crystal, symmetry, functional, optical dielectric constant ε_∞ calculated with HSE06
Ca2Y2Se5, R-3m, "ML-HSE06, on the structure from r2SCAN+rVV10", 5.51